Approximate values from a learned model for possibly hypothetical materials (not simulated directly):

We ran ML-r2SCAN meta-GGA on ScTi3Ni6 in P21/m and found that its product of bulk resistivity and mean free path (ρ0λ) along the optimal axis is 17.4 ×10⁻¹⁶ Ω m². We ran ML-r2SCAN meta-GGA on Zr7S12 in P-1 and found that its C12 is 29 GPa.